Task: estimate the ML-HSE06 result for Ag$_{4}$Nb$_{3}$SbTe$_{12}$ in P2$_{1}$/m, no. 11.
Answer: estimated electronic band gap 0.0 eV